Estimates from a network trained on simulations for possibly hypothetical materials.

compound  method  remark  tensile modulus [GPa]
a-Si0.85Mg0.15O0.705N0.763  ML-r2SCAN+rVV10  a learned potential made the glass  162
amorphous 76ZnO–16SnO2–8GeO2 (mol%)  ML-r2SCAN+rVV10  a learned potential made the glass  99
amorphous Hf61Zr26C13 oxide  ML-r2SCAN+rVV10  a learned potential made the glass  137
amorphous As47S37Se16  ML-r2SCAN+rVV10  a learned potential made the glass  15.4
Ca65Al19B12Zn4 metallic glass  ML-r²SCAN  a learned potential made the glass; the modulus is about 15% above a fully relaxed glass's  24.5
a-P3Hf91S6  ML-r2SCAN+rVV10  a learned potential made the glass  99
a-Si0.53Al0.3Y0.17O1.074N0.46  ML-r2SCAN+rVV10  a learned potential made the glass  133
amorphous 81.3Al2O3–13.1SiO2–5.6Ta2O5 (mol%)  ML-r2SCAN+rVV10  a learned potential made the glass  152
amorphous Si58Nb36H6 at 2.264 g/cm³  ML-r2SCAN+rVV10  a learned potential made the glass  153
Zr36Mg43Ta21 metallic glass  ML-r²SCAN  a learned potential made the glass; the modulus is about 15% above a fully relaxed glass's  67
amorphous Si54Sr34Y12 oxide  ML-r2SCAN+rVV10  a learned potential made the glass  69
amorphous 65.8SiO2–24.8La2O3–7.4Ta2O5–2B2O3 (mol%)  ML-r2SCAN+rVV10  a learned potential made the glass  73
amorphous 94.7TeO2–5.3In2O3 (mol%)  ML-r2SCAN+rVV10  a learned potential made the glass  46.4
amorphous B42Na25Ge25Hf8 oxide  ML-r2SCAN+rVV10  a learned potential made the glass  48.1
a-Hf0.42La0.35Si0.23O0.73N0.73  ML-r2SCAN+rVV10  a learned potential made the glass  114
amorphous 53Ga2O3–37Al2O3–10In2O3 (mol%)  ML-r2SCAN+rVV10  a learned potential made the glass  128